Machine-learning estimates for known or invented materials.

LaAl₄Se₆ (space group Cmcm) by ML-hybrid DFT (HSE06) => predicted bandgap energy 0.72 eV
indium(III) arsenate (space group I4₁/amd), neutral vacancy on the O sublattice (V_O), O-rich by ML-DFT (r2SCAN) => energy of formation 2.58 eV
SrCa₃La₂SiO₅ (space group C222₁), vacancy on the O sublattice (V_O) by ML-DD-RSH-CAM (remark: further charges may be stable) => charge-state transition level (0/+) referenced to the VBM 0.57 eV
β-indium(III) sulfide, Sc at the In position (Sc_In) by ML-r²SCAN with HSE06 band edges (remark: further charges may be stable) => charge-state transition level (-/0) referenced to the VBM 2.30 eV
K2Sr3Nb3Pd2S10 (space group P1), (01-1) surface, from the bulk band edges by ML-DFT (r2SCAN) => ionization potential (IP) 3.89 eV
ZrTi₂O (space group Cmmm) by ML-r²SCAN+rVV10 => bulk modulus 162 GPa
CsAl₅H₂N₇ (space group Cc) by ML-r²SCAN+rVV10 => bulk modulus 84 GPa
NiAu2Te6 (space group P-31m), (10-11) surface by ML-optB86b-vdW => γ_surf 0.43 J/m²